Surrogate-model predictions

formula, system, method, remark, result
theta-Al₂O₃, Ba–N complex (Ba_Al–Nᵢ), estimated HSE06, shallow levels aren't counted, transition level above valence band (0/-1) 3.25 eV
4H-SiC, B–Ni complex (B_C–Niᵢ), estimated HSE06, -, binding energy (positive if they attract) (between neutral defects) 1.75 eV